These notes report only estimates from a machine-learned model of what the named methods would give, not calculations or measurements. Some random noise has been added.

ML-predicted r2SCAN meta-GGA work of adhesion (energy per area to part the interface into relaxed surfaces, leaving the impurity where the energy is lower) for K(110) in contact with WSi2(001) across an interface containing 2.50 ML of N (remark: not checked against measurements): 1.03 J m⁻².
In the case of the Co_i defect at the boundary between Si(100) and a film of Hf4CuSi4 (remark: an idealized interface), the minimum segregation energy (interface minus semiconductor interior, at the most favourable site) from ML-predicted r2SCAN meta-GGA is about -2.8 eV.
ML-predicted r2SCAN+rVV10 predicts the relaxed separation work (lower of the values for leaving the impurity on the film or on the substrate) for VSi-terminated V3Si(001) covered first with an amount of S equivalent to 1/2 ML and then with Ti(0001) (remark: this method has passed no lab check, and failed one on pairs that react) to be 2.32 J m⁻².
System: an overlayer of Tl(0001) on TaC(001) with 0.56 ML of Cl at the buried interface (remark: this method has passed no lab check, and failed one on pairs that react); functional: ML-predicted r2SCAN+rVV10; work of separation: 0.8 J m⁻².
Checked the ML-predicted HSE06 hybrid DFT binding energy (drop in energy from two distant neutral defects to one neutral pair) for a pair of adjacent defects in MoTe2 monolayer comprising the Te vacancy and the Fe_Te substitutional defect and got 0.4 eV.
With ML-predicted HSE06 hybrid DFT, the binding energy (positive if they attract) (between neutral defects) for the Sb-Sb pair (Sb_N–Sb_N) in alpha-gallium nitride is 1.1 eV.
